Surrogate-model predictions

| Formula | Theory | Remark | Separation work [J/m^2] |
|---|---|---|---|
| Ta2Si(112)/Sb(01-15) stack | surrogate r²SCAN+rVV10 | - | 2.7 |
| ThCu2P2(10-11)/hexagonal GaN(11-20) stack | surrogate r²SCAN+rVV10 | - | 1.4 |
| ScSi(111)/SnSe(010) [Cmcm] stack | surrogate r²SCAN+rVV10 | this method failed a lab check: work of separation | 0.9 |
| I41/amd BaCu2O2(112) on Fm-3m NaBr(100) | surrogate r²SCAN+rVV10 | - | 0.5 |